Neural-network predictions for known or invented materials (not simulated directly)

- ScO1.09N0.27/4H-SiC stack: ML-r2SCAN with hybrid band edges (remark: a learned potential made the glass; this method failed a lab check) E_c(insulator) - E_c(semiconductor) 0.17 eV
- CuGaS2(110) [I-42d] covered by BaZrN2(001) [P4/nmm], lattice match 2: ML-r2SCAN+rVV10 (remark: this method failed a lab check) W_sep 0.65 J/m2